# A fitted model's guesses for possibly hypothetical materials (not simulated directly)

ErKS₂ in #166, for T = 300 K | ML-r2SCAN+rVV10 | κL (isotopically pure): 6 W/m·K
CrCuLi₂O₆ in #225 | ML-r²SCAN | estimated Eg: 0.0 eV
PdCa₃N(001) in #62 | ML-r²SCAN | work function Φ: 2.5 eV
hexagonal BN(0001) on tetragonal CuBS₂(110) | ML-r2SCAN+rVV10 with HSE06 band edges | ΔEv (BN relative to CuBS₂): -0.6 eV
two-layer BiOI | ML-r2SCAN+rVV10 (remark: this method failed a lab check) | work of adhesion: 0.27 J/m²
monolayer PbI2 on Co(10-10) | ML-r2SCAN+rVV10 with HSE06 band edges (remark: this method failed a lab check) | Schottky barrier to the conduction band: -0.1 eV
crystalline Zr3NbC4 on amorphous Al2O3 | ML-r²SCAN (remark: a learned potential made the glass; this method failed a lab check) | effective work function: 4.1 eV
PbSnTe2 in R-3m, interstitial Cu | an ML model of the study of a defect (r2SCAN+rVV10, against HSE06's band edges) (remark: further charges may be stable) | E_form (mid-gap Fermi level, growth conditions favoring the defect): 1.0 eV
1L-MoSSe (Se side down) supported on NbSe₂ | ML-r2SCAN+rVV10 | unrelaxed work of separation W_sep: 0.3 J/m²
ScNiB3 in P-6m2 | ML-GGA-PBEsol | electron-phonon resistivity at 300 K: 19 uOhm cm
Ga₀.₆₈₇₅In₀.₃₁₂₅As/Al₀.₉₃₇₅Ga₀.₀₆₂₅As₀.₈₁₂₅P₀.₁₈₇₅ interface (substrate: GaAs(001)) | ML-HSE06+SOC (remark: this method failed a lab check) | ΔEc (Al₀.₉₃₇₅Ga₀.₀₆₂₅As₀.₈₁₂₅P₀.₁₈₇₅ relative to In₀.₃₁₂₅Ga₀.₆₈₇₅As): 0.3 eV
Si₃Bi₂Te₃Ir₂Se₃ in #2, V_Ir | ML-HSE (remark: further charges may be stable) | (+1/0) thermodynamic transition level above the valence band edge: 0.4 eV
Ca₂BaI₃Br₂Cl in #2 | ML-r2SCAN+rVV10 | CBM effective mass: 1.0 m_0
In₀.₁₂₅Al₀.₈₇₅As₀.₅₆₂₅Sb₀.₄₃₇₅/Zn₀.₂₅Cd₀.₁₈₇₅Mg₀.₅₆₂₅Se interface (substrate: InP(001)) | ML-HSE06+SOC (remark: this method failed a lab check) | ΔEc (Zn₀.₂₅Cd₀.₁₈₇₅Mg₀.₅₆₂₅Se relative to In₀.₁₂₅Al₀.₈₇₅As₀.₅₆₂₅Sb₀.₄₃₇₅): -0.4 eV
Ga₄Pt₃Ni in #146, paired Pt-on-Ga and Ga-on-Pt antisites, charge: 0 | ML-r²SCAN | formation energy of a close antisite pair: 1.7 eV
La3Fe2NbO9 in I212121 | ML-r2SCAN+U | estimated Eg: 1.7 eV
largely disordered Hf₃Pd/a-ZrO₂ interface | ML-r²SCAN (remark: a learned potential made the glass; this method failed a lab check) | effective work function: 3.6 eV
AlFe₂Sc₂WTiSi in #115 | ML-r²SCAN | estimated Eg: 0.0 eV
P63/mmc Ti3Al(0001) on Ima2 Ca2Al2O5(010) | ML-r2SCAN+rVV10 with HSE06 band edges (remark: this method failed a lab check) | Schottky barrier to the conduction band: 1.1 eV
InP0.6875Sb0.3125/InAs0.25P0.75 on InP(001) | ML-HSE06+SOC (remark: this method failed a lab check) | ΔEv (InP₀.₆₈₇₅Sb₀.₃₁₂₅ relative to InAs₀.₂₅P₀.₇₅): 0.6 eV
K4AgBiTe in R3m, (11-20) surface, from the bulk band edges | ML-HSE | ionization potential (IP): 2.7 eV
magnesium silicon aluminum oxide glass (Mg₀.₅₂Si₀.₂₅Al₀.₂₃O₁.₃₆₅) | ML-r²SCAN (remark: a learned potential made the glass) | estimated band gap including tail states: 4.0 eV
silicon lanthanum oxide glass (Si₀.₅₂La₀.₄₈O₁.₇₆) | ML-r2SCAN with HSE06's shift (remark: a learned potential made the glass; this method failed a lab check) | estimated Tauc optical gap: 6.3 eV
Bi2Te2S in R-3m, I on Te's site | ML-HSE (remark: further charges may be stable) | (0/-1) thermodynamic transition level above the valence band edge: 1.1 eV